Properties predicted by machine learning

Ba4Hf3TiPbO14 [P4/mmm], carriers: holes by ML-HSE06 with spin-orbit coupling where it matters, averaged at 300 K, over all directions → mean hole mass in HSE06 1.77 mₑ